Properties predicted by machine learning for materials that may not exist.

Q: What does ML-r2SCAN with HSE06 band edges give for a film of ZrAg on H-terminated diamond(110) (remark: this method failed a lab check)?
A: The electron Schottky barrier is 4.90 eV.

Task: estimate the ML-r2SCAN+rVV10 with HSE06 band edges result for KI(110) [Fm-3m]/InGaP2(112) [P-4m2] [zincblende (110)].
Answer: valence band discontinuity ΔEv (positive if higher in KI) -1.58 eV

Task: estimate the ML-r2SCAN+rVV10 result for the monolayer WSe2/Ti(11-20) interface.
Answer: ideal work of separation (unrelaxed) 1.73 J/m²

Q: What does ML-r2SCAN meta-GGA give for a (110)-oriented surface of IrPt3Sb2 in I-43m, cubic?
A: The E_surf is 0.80 J/m².

Q: What does ML-r2SCAN meta-GGA give for amorphous La0.43Al0.32Si0.25O1.63 (remark: a learned potential made the glass)?
A: The formation energy per atom (ΔEf) is -3.37 eV/atom.

Q: What does ML-r2SCAN+rVV10 give for amorphous Ga0.89Al0.11O1.5 (remark: a learned potential made the glass)?
A: The density ρ is 5.04 g/cm³.

Q: What does ML-r2SCAN with hybrid band edges give for the amorphous SrTiO3/GaSb heterojunction (remark: a learned potential made the glass; this method failed a lab check)?
A: The conduction band discontinuity ΔEc (positive if higher in SrTiO3) is 1.97 eV.

Q: What does ML-r2SCAN meta-GGA give for a (021)-oriented surface of RbIn2Cu4AgF16 in Cmmm, orthorhombic (from the bulk band edges)?
A: The valence band maximum below the vacuum level is 6.13 eV.

Task: estimate the ML-r2SCAN+rVV10 result for a (31-1)-oriented surface of AgHg2InS4 in Cm, monoclinic.
Answer: valence band maximum below the vacuum level 5.73 eV

Q: What does ML-r2SCAN meta-GGA give for amorphous Al0.51Te0.45Ti0.04O1.75 (remark: a learned potential made the glass)?
A: The static dielectric constant is 12.6.

Task: estimate the ML-r2SCAN meta-GGA result for the (Ti_Mn + Mn_Ti) defect complex in ordered Zr0.5Ti0.5Mn2 in F-43m, cubic (charge: 0).
Answer: formation energy of a pair of neighbouring anti-site defects 0.33 eV

Task: estimate the ML-r2SCAN with HSE06's shift result for amorphous Co68Al21B7Hf4 oxide (remark: a learned potential made the glass; this method failed a lab check).
Answer: estimated optical gap E_opt from Tauc extrapolation 3.94 eV